Machine-learning estimates, not calculations

At the surrogate r2SCAN+rVV10 level, trigonal Co2AlSi2 (11-20) on top of tetragonal Ba2OTe (001) (remark: this method failed a lab check: work of separation) shows a work of interfacial separation of 0.61 J m⁻².
At the surrogate r2SCAN+rVV10 level, hexagonal Zr5Si3 (10-10) on top of hexagonal Hf5Ge3 (10-10) shows a work of interfacial separation of 4.91 J m⁻².
According to surrogate r2SCAN+rVV10, tetragonal CoSn2 (101) on top of hexagonal AlN (10-10) (remark: this method failed a lab check: work of separation) has a work of interfacial separation of 1.43 J m⁻².
At the surrogate r2SCAN+rVV10 level, an AgMg (110)/ReB2 (11−20) stack (remark: this method has passed no lab check, and failed one on pairs that react) shows a work of separation (WoS) of 2.95 J m⁻².
At the surrogate r2SCAN+rVV10 level, a Co (0001)/LiCl (110) stack (remark: this method failed a lab check: a work of adhesion's change between two substrates) shows a work of separation (WoS) of 0.62 J m⁻².
At the surrogate r2SCAN+rVV10 level, hexagonal MoN (11-20) on top of fcc Pt (111) shows a work of interfacial separation of 3.89 J m⁻².
According to surrogate r2SCAN+rVV10, CsCl-type ThTe (100) on top of emplectite BiCuS2 (001) (remark: this method failed a lab check: work of separation) has a work of interfacial separation of 3.41 J m⁻².
At the surrogate r2SCAN+rVV10 level, Pm-3m LiTl(100) on Pm-3m TlCl(100) (remark: this method failed a lab check: work of separation) shows a work of interfacial separation of 0.48 J m⁻².